Crystal, Functional, Valence offset (film less substrate) [eV]
"rhombohedral Ba3Nb2O8(01-12)/orthorhombic LiC(112) heterointerface, lattice match 2", ML-r²SCAN+rVV10 with HSE06 band edges, -0.82
P63/mmc InGaO3(0001) on I4/mmm Ba2SnO4(001), ML-r²SCAN+rVV10 with HSE06 band edges, -2.38